Rough figures, taken from calculations and perturbed at random.

Next is tin in platinum at 700 K, where approximate r²SCAN puts the segregation energy at the most favourable site at about -0.2 eV.
Method: approximate HSE; property: partition energy in AlN relative to GaN; structure: interstitial H at the AlN/GaN(0001) interface (areal density 2.85 × 10¹⁴ cm⁻²); value: about -0.09 eV.
The approximate r²SCAN prediction for the trap level E_t − E_v (−/+) of a Hf-for-Si substitution neighboring a P-for-Si substitution (HfSi–PSi) in β-silicon nitride is about 3.44 eV.
In approximate r2SCAN+rVV10 with HSE06 band edges, the valence band offset of ZrNBr with respect to Bi2Te2Se associated with the 2D heterostructure Bi2Te2Se/ZrNBr (remark: this method failed a lab check: barrier for holes) is -1.16 eV.
Note on a Ga-for-Ge substitution neighboring a N-for-O substitution (GaGe–NO) in rutile germanium oxide (remark: Ga_Ge–N_O(+3) has rearranged away from the named sites; the host may rearrange around N_O(+4)): binding energy E_b (isolated defects minus complex) for (Ga_Ge-N_O)^••• formed from Ga_Ge′ + N_O^•••• with approximate PBE0 is about 2.50 eV.
Approximate HSE dopant energy at the interface relative to that in bulk Si0.25Ge0.75 for Ga in place of Ge or Si at the interface of Ge on Si0.25Ge0.75(001) (1.59×10¹⁴ per cm²) (remark: the alloy is an ordered stand-in): about -0.13 eV.
Next is Te in place of Ge or Si at the interface of Ge on Si(110) (1.59×10¹⁴ per cm²), where approximate HSE puts the site energy w.r.t. the main interface site (substitutional, bulk-like Si) at 0.3 eV.
In this work, the trap level E_t − E_v (0/+) for a vanadium-for-Si substitution neighboring interstitial H in 4H-silicon carbide (P63mc, #186) at the approximate r²SCAN level is 1.05 eV.
What does approximate PBE0 give for the trap level E_t − E_v (2−/−) of a C-for-O substitution (CO) in low quartz (silicon dioxide)? 6.04 eV.
Q: What is the approximate LDA (VASP, on a learned potential's structure) grain boundary segregation energy per defect for a Σ7 twist (111) grain boundary in Cu with its roomy atom taken out and its tight atom taken out? A: -0.7 eV.
Our approximate r2SCAN with HSE06 band edges estimate of the hole injection barrier for the PtSi/InGaAs2(110) interface (remark: this method failed a lab check: a barrier's change between two contacts on one III–V crystal; this method failed a lab check: a barrier's change between two nitrides or other such compounds on Si or Ge) is 0.49 eV.
Property: binding energy E_b (isolated defects minus complex) for (Hf_In-F_i)^× formed from Hf_In^• + F_i′; system: a Hf-for-In substitution neighboring interstitial F (Hf_In–F_i) in IGZO (InGaZnO4) (P2/m, #10, ordered mixed crystal) (remark: Hf_In–F_i can rearrange into a lower defect; F_i can rearrange into a lower defect); approximate HSE value: about -0.02 eV.
